crystalline TiYC2 on top of a-ZrO2 | ML-r²SCAN (remark: a learned potential made the glass) | unrelaxed Wad: 3.99 J/m^2
Pt3Ga/AlGaN2 (10-10) Schottky contact | ML-r2SCAN with HSE06 band edges (remark: this method failed a lab check) | Schottky barrier height for electrons: 2.18 eV
Al3Pd on top of a-ZrO2 | ML-r²SCAN (remark: a learned potential made the glass) | unrelaxed Wad: 2.01 J/m^2
C16H13BN2 (No. 4), Mg replacing B (Mg_B) | an ML model of the study of a defect (r2SCAN, against HSE06's band edges) (remark: further charges may be stable) | E_form (mid-gap Fermi level, growth conditions favoring the defect): 2.64 eV
CaRu2B2 (No. 139) | ML-r²SCAN | ħω_p: 2.74 eV
LiCuGa2Se4 (I-4) | ML-HSE | electronic contribution to the dielectric constant: 6.33
In0.1875Al0.8125As0.3125P0.5Sb0.1875/GaAs1−xPx (x = 0.375) interface (substrate: InP(001)) | ML-HSE06 + SOC (remark: this method failed a lab check) | VBO (In0.1875Al0.8125As0.3125P0.5Sb0.1875 relative to GaAs0.625P0.375): -0.35 eV
Na2CuAsSe4 (No. 1) | ML-HSE | predicted band gap: 1.52 eV
orthorhombic SnS (100)/cubic Si (111) interface, fit 2 | ML-r2SCAN+rVV10 with HSE06 band edges | VBO (SnS relative to Si): -0.23 eV
PbHfO3/LaGaO3 interface (substrate: LaInO3(001)) | an ML model of a dielectric-dependent hybrid + SOC (remark: this method failed a lab check) | VBO (PbHfO3 relative to LaGaO3): 0.70 eV
interface between Co (0001) and Mo2C (101) | ML-r2SCAN+rVV10 (remark: this method failed a lab check) | reversible work per unit area to separate the interface into two free surfaces: 4.00 J/m^2
Mn(SO4)2 (C2/c) | ML-r2SCAN+rVV10 | rigidity modulus: 16.3 GPa
AgMgUS4 (No. 74), Li replacing Mg (Li_Mg) | ML-HSE (remark: further charges may be stable) | acceptor ionization energy (-1/0): 0.20 eV
amorphous Y0.49Nb0.39P0.12 | ML-r²SCAN (remark: a learned potential made the glass) | formation energy: -0.13 eV/atom
PdSi/BeTe (110) Schottky contact | ML-r²SCAN | interfacial energy γ: 0.98 J/m^2
Ba3Be on top of a-Al2O3 | ML-r²SCAN (remark: a learned potential made the glass) | unrelaxed Wad: 2.51 J/m^2